* single-layer InSe on a ZrSiSe electrode: ML-r2SCAN+rVV10 unrelaxed work of adhesion 0.28 J/m^2
* single-layer SnO on a Td-MoTe2 electrode: ML-r2SCAN+rVV10 unrelaxed work of adhesion 0.20 J/m^2
* single-layer SnSe on a VTe2 electrode: ML-r2SCAN+rVV10 unrelaxed work of adhesion 0.37 J/m^2
* single-layer ZrS2 on a NbSe2 electrode: ML-r2SCAN+rVV10 unrelaxed work of adhesion 0.25 J/m^2
* single-layer SnS on a Ni (100) electrode: ML-r2SCAN+rVV10 unrelaxed work of adhesion 2.76 J/m^2
* single-layer MoSi2N4 on a TiC (100) electrode: ML-r2SCAN+rVV10 unrelaxed work of adhesion 0.39 J/m^2
* single-layer arsenene on a Ti (10-10) electrode: ML-r2SCAN+rVV10 unrelaxed work of adhesion 5.88 J/m^2
* single-layer PtS2 on a Rh (110) electrode: ML-r2SCAN+rVV10 unrelaxed work of adhesion 2.28 J/m^2